Machine-learning estimates, not calculations

{"formula": "HfO2", "sg": "Pca21", "case": "silicon replacing an oxygen atom next to tellurium on the oxygen site", "xc": "ML-estimated HSE06", "remark": "shallow levels aren't counted", "-2/-4 transition level relative to the CBM (downward) [eV]": 0.25}